Sn4AuRh (P4/mmm, #123) | ML-r2SCAN meta-GGA | bulk modulus B: 87 GPa